crystal, theory, Schottky barrier height for electrons [eV]
interface between Ru (0001) and brookite-type TiO2 (110), ML-r2SCAN+rVV10 with HSE06 band edges, 0.54